Approximate values from a learned model (not calculations).

ML-r²SCAN run on Ta3AlSb4As12Pt24 in P-6m2 finished: resistivity at 300 K = 71 μΩ cm
ML-PBEsol + SOC run on YCu3Al2 in P6/mmm finished: resistivity at 300 K = 14 μΩ cm
ML-r²SCAN run on Nb2N in P4/mmm finished: resistivity at 300 K = 23 μΩ cm
ML-r²SCAN run on Mg4In2Ga in Immm finished: resistivity at 300 K = 13 μΩ cm
ML-GGA-PBEsol run on Ba6SrV in Imm2 finished: resistivity at 300 K = 118 μΩ cm
ML-r²SCAN run on Zr2Co2Zn in Immm finished: resistivity at 300 K = 44 μΩ cm
ML-r²SCAN run on Zr2Au in I4/mmm finished: resistivity at 300 K = 28 μΩ cm
ML-PBEsol + SOC run on Bi2Cu in I4/mcm finished: resistivity at 300 K = 34 μΩ cm
ML-r²SCAN run on Tb2Cr3Pt6Pb in I-4m2 finished: resistivity at 300 K = 87 μΩ cm
ML-r²SCAN run on HfZr2TlNi2P3 in Cmcm finished: resistivity at 300 K = 56 μΩ cm
ML-r²SCAN run on Ho2CoPd3Rh3 in I-4 finished: resistivity at 300 K = 33 μΩ cm
ML-PBEsol + SOC run on Ta5Nb2 in P6/mmm finished: resistivity at 300 K = 37 μΩ cm
ML-r²SCAN run on Hf3CrC3 in Pbam finished: resistivity at 300 K = 47 μΩ cm
ML-PBEsol + SOC run on Hf8Sc2TaN13 in R3m finished: resistivity at 300 K = 56 μΩ cm
ML-r²SCAN run on Y5Fe2Co3B8 in I-43m finished: resistivity at 300 K = 99 μΩ cm
ML-r²SCAN run on Th4GeAs3 in Pm-3m finished: resistivity at 300 K = 18 μΩ cm